Q: What does ML-r²SCAN+rVV10 with HSE06 band edges give for P21 Te2O5(100)/F-43m CdSe(111)A?
A: The valence-band edge of Te2O5 above that of CdSe is -1.93 eV.

Task: estimate the ML-r²SCAN+rVV10 with HSE06 band edges result for Immm Rb2PtS2(001)/Fm-3m KI(100).
Answer: valence-band edge of Rb2PtS2 above that of KI 2.47 eV